Estimated by a model fitted to DFT

- 2H-WS2, selenium-nickel pair (Se(S)–Ni(W)): surrogate HSE06 (remark: shallow levels aren't counted) (0/−1) thermodynamic transition level above the valence band edge 0.51 eV
- rutile TiO2 (P42/mnm), C on O's site next to interstitial O: ML-estimated HSE06 association energy for C(O)^+2 + O(i)^-2 → (C(O)-O(i))^0 (energy cost of separating the pair) 1.41 eV
- 2H-MoS2, tantalum-lutetium pair (Ta(Mo)–Lu(Mo)): ML-HSE06 association energy for Lu(Mo)^-1 + Ta(Mo)^-1 → (Lu(Mo)-Ta(Mo))^-2 (energy cost of separating the pair) -0.55 eV
- Hf1 O4 Zr1 (Pc, no. 7), phosphorus-aluminum pair (P(Hf)–Al(Zr)), modeled as an ordered alloy: estimated HSE06 association energy for Al(Zr)^-1 + P(Hf)^-1 → (Al(Zr)-P(Hf))^-2 (energy cost of separating the pair) 0.23 eV
- wurtzite AlN (P63mc), Zn on Al's site next to Zn on Al's site: surrogate HSE06 (remark: shallow levels aren't counted) (−1/−2) thermodynamic transition level above the valence band edge 1.76 eV
- rutile SnO2 (P42/mnm), Sb on Sn's site next to interstitial F: surrogate HSE06 (remark: shallow levels aren't counted) (+1/0) thermodynamic transition level above the valence band edge 0.52 eV
- β-Si3N4, vacancy-zinc pair (V(Si)–Zn(Si)): ML-estimated HSE06 (remark: shallow levels aren't counted) (−1/−2) thermodynamic transition level above the valence band edge 1.82 eV
- monoclinic HfO2 (P21/c, no. 14), strontium-aluminum pair (Sr(Hf)–Al(Hf)): ML-HSE06 association energy for Al(Hf)^-1 + Sr(Hf)^-2 → (Al(Hf)-Sr(Hf))^-3 (energy cost of separating the pair) 0.22 eV
- hexagonal BN, yttrium-lanthanum pair (Y(B)–La(B)): ML-HSE06 (remark: shallow levels aren't counted) (+3/+2) thermodynamic transition level above the valence band edge 0.04 eV
- MgO (Fm-3m), C on O's site next to a vacancy of O: surrogate HSE06 (remark: shallow levels aren't counted) (+8/+6) thermodynamic transition level above the valence band edge 0.16 eV
- 3C-SiC, diffusion of silicon-site nickel via silicon vacancies, q = -2: estimated HSE06 migration barrier 3.84 eV
- InGaZnO4 (P2/m), Ga on O's site next to W on In's site, an ordered alloy: ML-HSE06 (remark: shallow levels aren't counted) (+8/+6) thermodynamic transition level above the valence band edge 0.45 eV
- C (Fd-3m, no. 227), manganese-lithium pair (Mn(i)–Li(i)): ML-predicted HSE06 association energy for Li(i)^+1 + Mn(i)^0 → (Li(i)-Mn(i))^+1 (energy cost of separating the pair) 1.92 eV
- bixbyite In2O3, chlorine-molybdenum pair (Cl(i)–Mo(In)): surrogate HSE06 association energy for neutral pair from neutral constituents (energy cost of separating the pair) 0.12 eV
- zinc-blende SiGe (F-43m, no. 216), sulfur-fluorine pair (S(Si)–F(Ge)), modeled as an ordered alloy: surrogate HSE06 association energy for F(Ge)^0 + S(Si)^0 → (F(Ge)-S(Si))^0 (energy cost of separating the pair) 2.36 eV
- wurtzite GaN (P63mc), Ge on Ga's site next to Ta on Ga's site: surrogate HSE06 association energy for neutral pair from neutral constituents (energy cost of separating the pair) 0.08 eV